Approximate values: calculated results with some random noise added.

The value we adopt for the approximate HSE06 + SOC VBO (In<sub>0.0625</sub>Al<sub>0.3125</sub>Ga<sub>0.625</sub>Sb − GaSb) of In<sub>0.0625</sub>Al<sub>0.3125</sub>Ga<sub>0.625</sub>Sb/GaSb on InAs(001) is about -0.17 eV.
For Ag migration by the interstitial mechanism in Al2O3 (R-3c, corundum, charge +1), we find the approximate HSE06 hybrid DFT E<sub>m</sub> in the (0 0 1) plane to be 1.76 eV.
The entry for a C-on-Si antisite defect adjacent to an interstitial H atom in 4H-CSi records the approximate HSE06 hybrid DFT E<sub>b</sub> (isolated defects minus complex) for Fermi level at the conduction band minimum as about 0.93 eV.
Result for Se at the P position adjacent to an In-site vacancy in zinc blende InP (remark: Se_P–v_In can rearrange into a lower defect; v_In(0) can rearrange into a lower defect; the host may rearrange around v_In(0); v_In can rearrange into a lower defect), approximate HSE06 hybrid DFT level, E<sub>b</sub> (isolated defects minus complex) for neutral defects: about 1.8 eV.
The table lists the approximate r²SCAN+rVV10 with HSE06 band edges VBO (PtSSe − PbI<sub>2</sub>) for a vertical PbI<sub>2</sub>/PtSSe heterostructure of monolayers (remark: this method failed a lab check: barrier for holes) as about 0.84 eV.
The value we adopt for the approximate r2SCAN meta-GGA [1 -1 -1] migration barrier of S hopping between interstitial positions in LiO<sub>3</sub>Ta (R3c, No. 161, rhombohedral, -2 charge state) (remark: In r2SCAN a form with the displaced host atom further from the guest, or the host further rearranged, lies up to 0.3 eV below the lowest compact form; The lowest form's or the saddle's largest moves, in the smaller cell and then in HSE06, add up to over 0.8 Å, so HSE06's value is less sure) is 0.75 eV.
The approximate r2SCAN meta-GGA number for the diffusion activation energy Q of diffusion of Au-site Mg via Au vacancies in Au (Fm-3m, No. 225, fcc) is 1.04 eV.
For Se at the S position adjacent to Ti at the Mo position in 2H-MoS<sub>2</sub> (P6<sub>3</sub>/mmc, No. 194), we find the approximate HSE06 hybrid DFT charge-state transition level (2-/-) referenced to the VBM to be about 0.73 eV.
The approximate dielectric-dependent hybrid + SOC VBO (β-Al<sub>0.5</sub>In<sub>0.25</sub>Ga<sub>1.25</sub>O<sub>3</sub> − β-Al<sub>0.25</sub>Ga<sub>1.75</sub>O<sub>3</sub>) for β-Al<sub>0.5</sub>In<sub>0.25</sub>Ga<sub>1.25</sub>O<sub>3</sub>/β-Al<sub>0.25</sub>Ga<sub>1.75</sub>O<sub>3</sub> on β-Al<sub>0.5</sub>In<sub>0.25</sub>Ga<sub>1.25</sub>O<sub>3</sub>(−201) (remark: this method failed a lab check: barrier for holes) is -0.1 eV.
Within approximate r2SCAN meta-GGA, the charge-state transition level (0/+) referenced to the VBM for a Mg-site vacancy adjacent to an O-site vacancy in B1 MgO comes to about -0.36 eV.
The table lists the approximate HSE06 hybrid DFT change in band offsets (germanium relative to silicon) for Sn incorporated on Ge or Si sites at the boundary between the Ge layer and the underlying Si(111) (1.95 x 10^14 cm^-2) as 0.0 eV.
If approximate r2SCAN meta-GGA is used for Be replacing Ge or Si at the interface between Si<sub>0.5</sub>Ge<sub>0.5</sub> and the Si(001) substrate (1.69 x 10^14 cm^-2) (remark: the alloy is an ordered stand-in), the resulting E(Si site, 6th atomic layer of Si) − E(main interface site) is about 0.53 eV.
